Estimated by a model fitted to DFT

Task: estimate the ML-HSE06 result for Lu on Hf's site next to a vacancy of O in polar orthorhombic HfO2 (space group Pca21).
Answer: binding energy of the neutral pair 3.82 eV

Q: What does ML-estimated HSE06 give for germanium replacing a gallium atom next to a tantalum atom occupying a gallium site in β-Ga2O3?
A: The binding energy for all-neutral constituents is 0.04 eV.

Task: estimate the ML-estimated HSE06 result for the O interstitial adjacent to the Ga-on-Zr substitution in monoclinic ZrO2.
Answer: binding energy of the pair in charge state -3 0.01 eV

Q: What does ML-HSE06 give for Be on Si's site next to Sn on Si's site in Si2N2O (space group Cmc21)?
A: The complex binding energy, Be_Si(-1) + Sn_Si(0) → Be_Si–Sn_Si(-1) is 0.36 eV.

Task: estimate the ML-predicted HSE06 result for the nearest-neighbour configuration of a single Ca atom replacing Ga and one Y atom in place of a host Ga atom in wurtzite GaN.
Answer: stabilization energy of the pair in Ca_Ga(-1) + Y_Ga(0) → Ca_Ga–Y_Ga(-1) -0.07 eV

Q: What does surrogate HSE06 give for Ga on Cd's site next to I on Te's site in zinc-blende CdTe?
A: The complex binding energy for total charge 0 is -0.13 eV.

Task: estimate the ML-predicted HSE06 result for W in place of one Ga atom next to a Zn_Ga substitution in cubic GaAs.
Answer: binding energy (positive if they attract) (W_Ga(+3) + Zn_Ga(-1) → W_Ga–Zn_Ga(+2)) 0.74 eV

Task: estimate the estimated HSE06 result for I on O's site next to La on Al's site in corundum (Al2O3).
Answer: binding energy (Fermi level at the valence band's top) 0.57 eV

Task: estimate the ML-HSE06 result for vacancy-mediated Au_C (V_C partner) in the -1 charge state in SiC (3C).
Answer: migration enthalpy 5.1 eV